Estimated by a model fitted to DFT

| formula | method | remark | result |
|---|---|---|---|
| trigonal SnSe₂(0001) on hexagonal ZnS(0001)A | ML-r²SCAN+rVV10 | - | ideal work of separation (W_sep) 0.16 J m-2 |
| Cu(001) on Nb-ended Nb2AlC(0001) (211 MAX structure) | ML-r²SCAN+rVV10 | this method has passed no lab check, and failed one on pairs that react | separation work 4.53 J m-2 |
| α-Mg₃Sb₂(0001) on cubic InSb(111)A | ML-r²SCAN+rVV10 | - | ideal work of separation (W_sep) 0.89 J m-2 |
| R-3m Ca2PI(0001) on Ama2 Sr2SnS4(100) | ML-r²SCAN+rVV10 | - | ideal work of separation (W_sep) 0.17 J m-2 |
| C15 LuIr₂(100) on cubic CuCl(100) | ML-r²SCAN+rVV10 | this method failed a lab check: work of separation | ideal work of separation (W_sep) 2.93 J m-2 |
| tetragonal CuAu(101) on cubic CdS(110) | ML-r²SCAN+rVV10 | this method failed a lab check: work of separation | ideal work of separation (W_sep) 1.05 J m-2 |
| cubic V₃Sn(100) on hexagonal TaB₂(0001) | ML-r²SCAN+rVV10 | - | ideal work of separation (W_sep) 4.37 J m-2 |
| P6/mmm LaCu2(10-10) on P63/mmc Ru(0001) | ML-r²SCAN+rVV10 | - | ideal work of separation (W_sep) 3.49 J m-2 |